Surrogate-model predictions

Pm-3m NbO(100) deposited on Pnma BaCl2(100) by surrogate r²SCAN+rVV10 (remark: this method failed a lab check: work of separation) → work of separation 0.63 J/m²